# Output of a DFT surrogate for possibly hypothetical materials

According to ML-r2SCAN, the (0001) surface of Sr3Fe4O9 (R-3m) has a surface formation energy of 1.1 J/m^2.